Machine-learning estimates, not calculations

Formula; Functional; Remark; Work of separation [J/m^2]
cubic RhSi (110)/cubic LaMg (110); ML-r2SCAN+rVV10; -; 2.8
K (110) deposited on KBr (001); ML-r2SCAN+rVV10; this method failed a lab check: a work of adhesion's change between two substrates; 0.2
orthorhombic Ta3S2 (010)/cubic LiCl (100); ML-r2SCAN+rVV10; this method failed a lab check: work of separation; 0.2
cubic Ge (110)/bixbyite-type Pr2O3 (110); ML-r2SCAN+rVV10; -; 1.5
orthorhombic Cu2ZnSiS4 (010)/rhombohedral CaCN2 (11-20); ML-r2SCAN+rVV10; -; 0.5
trigonal Sc2C (0001)/trigonal Mg4Ta2O9 (0001); ML-r2SCAN+rVV10; this method failed a lab check: work of separation; 0.9
β-Mn-type Mo3Al2C (100)/cubic V3Sn (100); ML-r2SCAN+rVV10; -; 4.9
tetragonal TiAlN2 (001) [rock salt (100)]/trigonal Ta2C (10-10); ML-r2SCAN+rVV10; -; 3.3
Al (001) deposited on RhSi (110); ML-r2SCAN+rVV10; this method has passed no lab check, and failed one on pairs that react; 2.3
tetragonal MoO2 (001)/orthorhombic Ag2SiO3 (001); ML-r2SCAN+rVV10; this method failed a lab check: work of separation; 1
hexagonal LaZn5 (0001)/trigonal SiO2 (10-10); ML-r2SCAN+rVV10; this method failed a lab check: work of separation; 2.7
cubic TbHg (111)/hexagonal Zn (10-10); ML-r2SCAN+rVV10; -; 2